Predictions of a model fitted to DFT for known or invented materials.

CdSe (0001)–Mo3Si interface by ML-r²SCAN => interfacial energy γ 1.37 J/m^2